Rough figures, taken from calculations and perturbed at random.

Method: approximate r2SCAN meta-GGA; property: free energy of segregation to grain boundaries; structure: Ru dissolved in Co at 400 K; value: about -0.55 eV.
As for N dissolved in Pd at 800 K, the free energy of segregation to grain boundaries with approximate r2SCAN meta-GGA comes out at about -0.2 eV.
We report the approximate r2SCAN meta-GGA free energy of segregation to grain boundaries for S in Ni at 550 K as about -1.13 eV.
With approximate r2SCAN meta-GGA, the free energy of segregation to grain boundaries for H dissolved in Cu at 850 K is about -0.10 eV.
Note on Ag dissolved in Ir at 850 K: free energy of segregation to grain boundaries with approximate r2SCAN meta-GGA is about -0.95 eV.
Our approximate r2SCAN meta-GGA estimate of the free energy of segregation to grain boundaries for Te dissolved in Pd at 700 K is -0.6 eV.
If you need the free energy of segregation to grain boundaries for Se dissolved in Pt at 750 K, approximate r2SCAN meta-GGA gives -0.45 eV.
The approximate r2SCAN meta-GGA number for the free energy of segregation to grain boundaries of Pd dissolved in Rh at 450 K is about -0.2 eV.
With approximate r2SCAN meta-GGA, the free energy of segregation to grain boundaries for Na dissolved in Ta at 500 K is -1.0 eV.
